Estimated by a model fitted to DFT

ML-predicted r2SCAN+rVV10 run on cubic ZrB12(111)/trigonal SrSb2O6(11-20) (remark: this method failed a lab check: work of separation) finished: work of interfacial separation = 3.21 J m-2
ML-predicted r2SCAN+rVV10 run on cubic Cu(110)/cubic Rb2TeCl6(111) (remark: this method failed a lab check: work of separation) finished: work of interfacial separation = 0.88 J m-2
ML-predicted r2SCAN+rVV10 run on tetragonal Ni2B(211)/cubic VN(100) finished: work of interfacial separation = 2.44 J m-2
ML-predicted r2SCAN+rVV10 run on cubic AlAs(111)A/trigonal SrMg2As2(0001) finished: work of interfacial separation = 0.99 J m-2